Rough figures, taken from calculations and perturbed at random

CaF2 [Fm-3m], Hf(i) [+4], fluorite-type
functional: approximate r2SCAN
remark: 3 of the search's elastic bands or relaxations gave no result, which could hide a lower path; In r2SCAN a form with the displaced host atom further from the guest, or the host further rearranged, lies up to 0.7 eV below the lowest compact form; The r2SCAN search in 324 sites also met a path whose top is at only about 2.3 eV
migration enthalpy (in all three dimensions): 2.81 eV